Surrogate-model predictions

Crystal; Case; Functional; E_bind for W_Hf (q = +2) + Crᵢ (q = +3) -> (W_Hf-Crᵢ) (q = +5) (energy released on pairing) [eV]
ferroelectric orthorhombic HfO₂; complex of a tungsten-for-hafnium substitution and chromium at an interstitial site; estimated DFT-HSE06; -0.73